Estimates for ideal, clean interfaces

compound	method	remark	work of separation [J/m²]
P-3m1 Ti2O(0001) grown on I-42m Cu2HgSiTe4(001)	ML-r²SCAN+rVV10	this method failed a lab check: work of separation	2.65
Pt3Sn(111) bonded to RuO2(101)	ML-r²SCAN+rVV10	this method has passed no lab check, and failed one on pairs that react	1.73
Pnnm FeP2(101) grown on I41/a SrMoO4(001)	ML-r²SCAN+rVV10	-	0.7
Fd-3m PrPt2(110) grown on P63/mmc WB2(0001)	ML-r²SCAN+rVV10	-	4.01
Cu(001) bonded to SnO2(100)	ML-r²SCAN+rVV10	this method failed a lab check: a work of adhesion's change between two substrates	1.41
Pm-3m LaPd3(111) grown on Cmcm TiSi2(010)	ML-r²SCAN+rVV10	-	2.85
Ce(001) bonded to corundum-type Ga2O3(0001)	ML-r²SCAN+rVV10	this method failed a lab check: a work of adhesion's change between two substrates	2.61
P6/mmm ZrB2(11-20) grown on P4/mmm FePt(100)	ML-r²SCAN+rVV10	-	4.68